According to ML-r²SCAN+U and HSE06, Li<sub>2</sub>Ti(AsO<sub>4</sub>)<sub>2</sub> [P2<sub>1</sub>/c, monoclinic] has a static dielectric constant of 11.

At the ML-r²SCAN level, Hf<sub>4</sub>VC<sub>5</sub>(110) [C2/m, monoclinic] shows a surface energy of 2.8 J/m².

According to ML-r²SCAN+rVV10, CuPd (110) bonded to MoSi<sub>2</sub> (001) (remark: this method failed a lab check) has a work of separation of 3.9 J/m².

At the ML-r²SCAN+U level, Tm2CuO4 [P21/c] shows a formation energy of -3.1 eV per atom.